Estimated by a model fitted to DFT

Task: estimate the ML-r2SCAN+rVV10 result for hexagonal CuS(0001) covered by rhombohedral Bi<sub>3</sub>Se<sub>4</sub>(0001).
Answer: work of separation 0.6 J m-2

Task: estimate the ML-r2SCAN+rVV10 result for monoclinic MoO<sub>2</sub>(100) covered by orthorhombic TaNi<sub>3</sub>(001).
Answer: work of separation 2.2 J m-2